{"formula": "(310) HfZr2Al surface", "sg": "P42/n", "xc": "ML-PBEsol", "E_vac − EF [eV]": 3.80}
{"formula": "CsK3Cl4O16", "sg": "C2", "xc": "ML-r2SCAN", "static relative permittivity": 5.52}
{"formula": "GaAs(001) covered by ScGa3", "xc": "ML-r2SCAN", "energy per unit interface area [J/m²]": 0.35}
{"formula": "SiGe(001) covered by La2Ni3", "xc": "ML-r2SCAN", "energy per unit interface area [J/m²]": -1.37}
{"formula": "Fe2RhBO6", "sg": "Pnma", "xc": "ML-r2SCAN+U", "predicted band-gap energy [eV]": 1.42}
{"formula": "(0001) K3Ni7InSn6Sb10 surface", "sg": "R3c", "xc": "ML-r2SCAN", "surface energy per unit area [J/m²]": 0.39}
{"formula": "Be2CoGe", "sg": "F-43m", "xc": "ML-r2SCAN", "ωp [eV]": 6.04}
{"formula": "K2ReH9", "sg": "P-62m", "xc": "ML-HSE06", "clamped-ion dielectric permittivity ε(∞)": 2.67}
{"formula": "CdSe–Zn0.1875Cd0.8125Se0.375Te0.625 heterointerface, coherently strained to (001)-oriented InP", "xc": "ML-HSE06 + spin-orbit coupling", "remark": "this method failed a lab check", "Ev(CdSe) - Ev(Zn0.1875Cd0.8125Se0.375Te0.625) [eV]": -0.76}
{"formula": "SiSn2O6", "sg": "Cc", "xc": "ML-r2SCAN+U", "me* [m_0]": 0.39}
{"formula": "I4/mmm TaNi2(001) on R-3m KLuS2(0001)", "xc": "ML-r2SCAN+rVV10 with HSE06 band edges", "remark": "this method failed a lab check", "Schottky barrier Φn [eV]": 3.09}
{"formula": "Mo(110)/monazite-structured LaPO4(001) stack", "xc": "ML-r2SCAN+rVV10 with HSE06 band edges", "Schottky barrier Φn [eV]": 2.83}